Rough figures, taken from calculations and perturbed at random

{"formula": "2H-WS2", "case": "vacancy left by a missing W atom next to one Re atom in place of a host W atom", "xc": "approximate HSE06", "energy of the 0/-1 transition below the conduction band bottom [eV]": 1.14}
{"formula": "rutile SnO2", "sg": "P42/mnm", "case": "interstitial H as a nearest neighbour of a vacancy left by a missing O atom", "xc": "approximate HSE06", "remark": "the atom fills the vacancy", "transition level below conduction band (+3/+1) [eV]": 0.73}
{"formula": "A-La2O3", "case": "1NN complex of an extra H atom between lattice sites with one Y atom in place of a host La atom", "xc": "approximate HSE06", "+1/-1 level below the conduction band minimum [eV]": 2.28}
{"formula": "α-Al2O3", "case": "Si in place of one Al atom", "xc": "approximate HSE06", "remark": "some electrons of Si_Al(-2) may be the host's own; some electrons of Si_Al(-3) may be the host's own", "-2/-3 transition level relative to the CBM (downward) [eV]": 0.11}